Estimated by a model fitted to DFT

[estimated HSE06] polar orthorhombic HfO2, F_O substitutional defect with substitutional As on the Hf site as its nearest neighbour: complex binding energy with E_F at mid-gap = 0.16 eV
[surrogate HSE06] Si3N4 [P63/m], interstitial iron diffusion, β-phase, charge +2: migration energy = 0.41 eV
[ML-HSE06] anatase TiO2, Mo on Ti's site next to P on O's site (remark: shallow levels aren't counted): transition level for +7/+1 relative to the VBM = 2.36 eV
[ML-HSE06] rutile SnO2, Fe_i defect directly beside a vacant O site (remark: shallow levels aren't counted): +1/0 level relative to the VBM = 2.82 eV
[estimated HSE06] θ-Al2O3, gallium on the aluminum site beside an iron atom occupying an aluminum site: binding energy at E_F = the conduction band's bottom = -0.03 eV
[ML-predicted HSE06] diamond cubic Si [Fd-3m], Ta-on-Si substitution adjacent to the Mn_i defect: binding energy for E_F pinned at mid-gap = 0.19 eV
[ML-HSE06] HfZrO4 [Pc], nearest-neighbour configuration of one Zn atom in place of a host Hf atom and the Fe_Hf substitutional defect, an ordered alloy: binding energy (positive if they attract) (Fe_Hf(+1) + Zn_Hf(+2) → Fe_Hf–Zn_Hf(+3)) = 0.14 eV
[ML-HSE06] ZnTe, interstitial W atom with charge +1, zinc-blende: migration energy = 1.09 eV
[ML-predicted HSE06] 4H-SiC, Be on C's site next to Ta on Si's site: energy lowering upon pairing, Be_C(-2) + Ta_Si(+1) → Be_C–Ta_Si(-1) = 1.93 eV
[surrogate HSE06] cubic Sc2O3, N_O-Sr_Sc pair (remark: shallow levels aren't counted): E(0/-1) − E_VBM = 2.39 eV
[ML-HSE06] bulk 2H-WSe2, complex of Mn on the W site and P in place of one W atom: binding energy associated with Mn_W(+1) + P_W(-1) → Mn_W–P_W(0) = 0.44 eV
[ML-HSE06] bixbyite In2O3 [Ia-3], nearest-neighbor pair of Se in place of one O atom and Ga substituting for In: binding energy (positive if they attract) (Ga_In(0) + Se_O(0) → Ga_In–Se_O(0)) = 0.51 eV